# Approximate values from a learned model (not calculations)

* Ru₅La₂B₄ [Fmmm], (010) surface: ML-DFT-r2SCAN work function Φ 2.7 eV
* Sc₄Te₅ [C2/m], (401) surface: ML-r2SCAN+D4 work function Φ 3.8 eV
* ZnHgPt [I4mm], (112) surface: ML-DFT-r2SCAN work function Φ 4.6 eV
* ThInO [P4/nmm], (100) surface: ML-DFT-r2SCAN work function Φ 2.9 eV